Surrogate-model predictions

With ML-HSE06, we obtain for the F interstitial and substitutional Zn on the C site side by side in cubic diamond (C) (remark: shallow levels aren't counted) a position of the +1/0 level above the VBM of 0.05 eV.
Calculations on a vacancy of Si next to interstitial Cu in zinc-blende SiGe (F-43m) (an ordered alloy) with ML-predicted HSE06 (remark: shallow levels aren't counted) yield a +1/0 level relative to the VBM of 0.04 eV.
Calculations on I on Si's site next to Si on C's site in 4H-SiC with estimated HSE06 (remark: shallow levels aren't counted) yield a transition level above valence band (0/-1) of 2.68 eV.
With ML-HSE06, we obtain for a complex of the N-on-Si substitution and the B-on-Si substitution at nearest-neighbour separation in β-Si3N4 (remark: shallow levels aren't counted) a thermodynamic 0/-1 level above the valence band of 2.02 eV.
With ML-HSE06, we obtain for the C_i defect next to Na occupying one Ce site in fluorite CeO2 (remark: shallow levels aren't counted) a (+1/-1) level measured from the valence band maximum of 2.85 eV.
Calculations on O at a Si site next to an O vacancy in α-quartz SiO2 with ML-predicted HSE06 (remark: shallow levels aren't counted) yield a ε(0/-1) referenced to the valence band edge of 5.18 eV.
With ML-estimated HSE06, we obtain for the Cu_Ga-F_i pair in zinc-blende GaAs (remark: shallow levels aren't counted) a transition level for -2/-3 relative to the VBM of 1.02 eV.
With surrogate HSE06, we obtain for interstitial Cr in the first coordination shell of the F_O substitutional defect in rutile SnO2 (P42/mnm) (remark: shallow levels aren't counted) a +4/+3 thermodynamic level (from VBM) of 1.13 eV.
With ML-predicted HSE06, we obtain for a nearest-neighbor pair of a Cl_i interstitial and a carbon atom occupying a fluorine site in fluorite CaF2 (remark: shallow levels aren't counted) a location of ε(+2/+1) above the valence band edge of 4.47 eV.
Calculations on As substituting for O in the first coordination shell of interstitial F in monoclinic HfO2 (P21/c) with surrogate HSE06 (remark: shallow levels aren't counted) yield a thermodynamic +1/0 level above the valence band of 2.45 eV.
Calculations on one H atom in an interstitial position next to the S_i defect in molybdenite (MoS2) (P63/mmc) with ML-HSE06 (remark: shallow levels aren't counted) yield a E(0/-1) − E_VBM of 0.77 eV.
Calculations on a complex of a La_Sn substitution and substitutional Sr on the Sn sublattice in α-SnO (P4/nmm) with ML-HSE06 (remark: shallow levels aren't counted) yield a +1/-1 ionization level above the VBM of 0.41 eV.
With ML-predicted HSE06, we obtain for C on Al's site next to Fe on Al's site in α-Al2O3 (remark: shallow levels aren't counted) an energy of the -1/-2 transition above the valence band top of 5.14 eV.
With surrogate HSE06, we obtain for one Si atom in place of a host S atom in the first coordination shell of Ni at an interstitial site in sphalerite (ZnS) (remark: shallow levels aren't counted) a +2/+1 ionization level above the VBM of 0.61 eV.
With surrogate HSE06, we obtain for Li at a site normally held by Ga directly beside the Ga monovacancy in monoclinic Ga2O3 (remark: shallow levels aren't counted) an energy of the 0/-1 transition above the valence band top of 1.77 eV.
With surrogate HSE06, we obtain for a manganese atom occupying a hafnium site beside cadmium at a hafnium site in HfSiO4 (I41/amd) (remark: shallow levels aren't counted) a ε(-3/-4) − E_V of 4.61 eV.
With ML-HSE06, we obtain for substitutional As on the Y site and a vacant O site on neighbouring sites in cubic Y2O3 (Ia-3) (remark: shallow levels aren't counted) a ε(0/-1) above the valence band maximum of 3.94 eV.
Calculations on a nearest-neighbor pair of a copper atom at an interstitial site and sodium in place of one zirconium atom in Hf0.5Zr0.5O2 in hafnia's polar orthorhombic form, with Hf and Zr in alternate (001) planes with ML-estimated HSE06 (remark: shallow levels aren't counted) yield a ε(-2/-4) above the valence band maximum of 5.27 eV.
Calculations on the Zn_Ge-Fe_i pair in diamond-cubic Ge (Fd-3m) with ML-estimated HSE06 (remark: shallow levels aren't counted) yield an energy of the 0/-1 transition above the valence band top of 0.21 eV.
With ML-estimated HSE06, we obtain for a vacancy of Ga next to interstitial Zn in InGaZnO4 (P2/m) (an ordered alloy) (remark: shallow levels aren't counted) a location of ε(+3/+2) above the valence band edge of 0.12 eV.
With estimated HSE06, we obtain for the B_Si-Cd_Si pair in Si2N2O (Cmc21) (remark: shallow levels aren't counted) a transition level above valence band (-1/-2) of 2.09 eV.
Calculations on Ge on La's site next to N on O's site in A-La2O3 with ML-estimated HSE06 (remark: shallow levels aren't counted) yield a thermodynamic +3/0 level above the valence band of 2.08 eV.
Calculations on Be on B's site next to Sr on B's site in c-BAs with ML-predicted HSE06 (remark: shallow levels aren't counted) yield a ε(-1/-2) above the valence band maximum of 1.37 eV.
Calculations on the Mg_Sc-Zn_Sc complex in bixbyite Sc2O3 with surrogate HSE06 (remark: shallow levels aren't counted) yield a transition level above valence band (0/-1) of 1.21 eV.